ML estimates

Q: What does ML-r²SCAN give for LiSrBO3 (space group P21/c)?
A: The effective longitudinal optical phonon frequency is 58.8 meV.